ML-r2SCAN+rVV10 predicts that a Ti(0001)/NaTaO₃(001) stack has a spacing of 1.0 Å.
ML-r2SCAN+U+rVV10 and HSE06 gives In₂FeSb₃SeF₁₅ in P2/m a reflectance below the gap of 0.065.
ML-DFT-r2SCAN predicts that CoPd₆Ge in Fmmm has a cohesive energy of 4.3 eV/atom.
ML-DFT-r2SCAN predicts that monoclinic Sm₂MoO₆ has a distance to the next conduction band of 0.0 eV.
ML-DFT-r2SCAN gives Th2CrPC in P4/mmm an elastic constant (C12) of 57 GPa.
ML-r2SCAN+rVV10, against HSE06's band edges gives hydrogen in an interstitial position (Hᵢ) in GeN in C2/m a defect's deepest level, from the nearer band edge of 0.37 eV.
ML-r2SCAN+rVV10 with HSE06 band edges gives rhodium substituting for bismuth (Rh_Bi) in BiIn₂GaS₆ in P2₁/m (defect formation energy minimized over growth conditions) (remark: further charges may be stable) a formation energy with Fermi level at valence band top (charge +1) of 0.9 eV.
ML-DFT-HSE06 gives GaBF₄ in I4̄2m an estimated least direct gap of 6.3 eV.